# Approximate values from a learned model for known or invented materials (not first-principles results)

RbCu2PS4 [Pmn21]
functional: ML-r²SCAN
static dielectric constant ε_0: 8.1

Ca2Mn2O7 [P-1]
functional: ML-r²SCAN+U and HSE06
static dielectric constant ε_0: 11.6

Na6Bi2Mo6As2O29 [Cmc21]
functional: ML-r²SCANh
static dielectric constant ε_0: 21.7

LiGdP2O7 [P2/m]
functional: ML-r²SCAN
static dielectric constant ε_0: 7.7

Ca2ScO4 [P21/c]
functional: ML-r²SCAN+U, with HSE06's ε∞
static dielectric constant ε_0: 14.8

MgTiO3 [R3c]
functional: ML-r²SCAN+U, with HSE06's ε∞
static dielectric constant ε_0: 22.3

NaScTe2 [P63/mmc]
functional: ML-r²SCAN
static dielectric constant ε_0: 16.1

Ga2SiS5 [Pnnm]
functional: ML-r²SCAN
static dielectric constant ε_0: 8.5

Sr2ZnSeO6 [P21/m]
functional: ML-r²SCAN
static dielectric constant ε_0: 20.8

Sr12Be3Zn3Te6Se10 [Cm]
functional: ML-r²SCAN and r²SCAN+rVV10
static dielectric constant ε_0: 12.1

BiCrGeO5 [C2/c]
functional: ML-r²SCAN+U and HSE06
static dielectric constant ε_0: 24.2

Ti3Ni4Bi2Sb2 [I-42m]
functional: ML-r²SCAN
static dielectric constant ε_0: 27.0

Na2GdIO6 [P21/c]
functional: ML-r²SCAN
static dielectric constant ε_0: 13.8

BaCu14O8 [C2/c]
functional: ML-r²SCAN+U and PBEsol+U
static dielectric constant ε_0: 10.6

GdInWO6 [Pna21]
functional: ML-r²SCAN
static dielectric constant ε_0: 21.2

Er2Be2PbSe7 [P-421m]
functional: ML-r²SCANh
static dielectric constant ε_0: 18.1

Mg3Zn2SiO8 [R3c]
functional: ML-r²SCAN+U and HSE06
static dielectric constant ε_0: 7.3

Ta3V3GaSb3O24 [P-1]
functional: ML-r²SCAN
static dielectric constant ε_0: 16.8

GaTi3N5 [P4/ncc]
functional: ML-r²SCANh
static dielectric constant ε_0: 48.6

Y2In2Ag2Se7 [P-1]
functional: ML-r²SCAN and r²SCAN+rVV10
static dielectric constant ε_0: 15.2

RbScO2 [P63/mmc]
functional: ML-r²SCAN
static dielectric constant ε_0: 15.6

CuBe2GaS4 [Pm]
functional: ML-r²SCAN
static dielectric constant ε_0: 9.2

CsNiF3 [Pm-3m]
functional: ML-r²SCAN and HSE06
static dielectric constant ε_0: 6.14

Ni2Ti(CN)8 [I4/mcm]
functional: ML-r²SCAN
static dielectric constant ε_0: 4.34

spinel MgFe2O4
functional: ML-r²SCAN+U, with HSE06's ε∞
static dielectric constant ε_0: 14.6

Rb2Tl3NpO6 [P-1]
functional: ML-r²SCAN
static dielectric constant ε_0: 15.0

Rb2Y6Mg4S15 [P1]
functional: ML-r²SCAN and r²SCAN+rVV10
static dielectric constant ε_0: 12.2

Be4MgTe4Se [I-4]
functional: ML-r²SCAN+rVV10 and PBEsol+U
static dielectric constant ε_0: 8.6

Tl2MgNpS4 [P2/m]
functional: ML-r²SCAN and r²SCAN+rVV10
static dielectric constant ε_0: 22.3

Na5Ta5H4O10F6 [P-1]
functional: ML-r²SCAN
static dielectric constant ε_0: 16.6

EuMg2OsH8 [P-3m1]
functional: ML-r²SCAN
static dielectric constant ε_0: 13.2

Na2MoO2F4 [P21/c]
functional: ML-r²SCAN
static dielectric constant ε_0: 5.73